Rough figures, taken from calculations and perturbed at random.

When a film of crystalline TaAlN2 on ZrO2, with 4.5 interfacial O atoms per nm² (remark: a learned potential made the glass) is treated with approximate r2SCAN, the unrelaxed Wad is about 5.28 J/m2.
Next is the Y_Zr-La_Zr complex in zircon-type ZrSiO4, where approximate HSE06 puts the binding energy of the complex (energy cost of separating the pair) for neutral defects at -0.2 eV.
In the case of the Si/Si0.75Ge0.25(001) heterostructure with B replacing an interfacial Ge or Si atom (areal density 0.83 × 10¹⁴ cm⁻²) (remark: the alloy is an ordered stand-in), the interface segregation energy with respect to a bulk-like site in Si0.75Ge0.25 from approximate r2SCAN is 0.03 eV.
According to approximate HSE06, the (-2/-1) charge transition level below the CBM for the C_i-Ti_Si complex in 4H-silicon carbide (#186) equals about 0.20 eV.
The predicted binding energy of the complex (energy cost of separating the pair) for neutral defects for O on F's site next to a vacancy of F in CaF2 (Fm-3m), using approximate HSE06, is 4.17 eV.
The predicted binding energy of the complex (energy cost of separating the pair) for Hf_In^{•} + F_i^{•} → (Hf_In-F_i)^{••} for Hf on In's site next to interstitial F in InGaZnO4 (P2/m, an ordered alloy) (remark: Hf_In–F_i(+2) can rearrange into a lower defect; Hf_In–F_i can rearrange into a lower defect; F_i(+1) can rearrange into a lower defect; F_i can rearrange into a lower defect), using approximate HSE06, is about -0.01 eV.
At the approximate r2SCAN+rVV10 with HSE06 band edges level, the valence band offset (PdSe2 relative to phosphorene) for 1L-phosphorene/1L-PdSe2 (remark: this method failed a lab check: barrier for holes) is -0.88 eV.
The approximate r2SCAN+rVV10 with HSE06 band edges value of the p-SBH for orthorhombic Cu3Sn (100) on foordite SnNb2O6 (100) (remark: this method failed a lab check: a barrier's change between two metals on one substrate) is about 2.1 eV.
Going by approximate r2SCAN+rVV10 with HSE06 band edges, the valence band offset (VFeSb relative to KHgF3) for cubic VFeSb (110)/cubic KHgF3 (110) should be 0.54 eV.
Next is the Ge_Al-C_O complex in α-alumina (#167), where approximate HSE06 puts the metastable (+1/+2) charge transition level below the CBM at 6.15 eV.
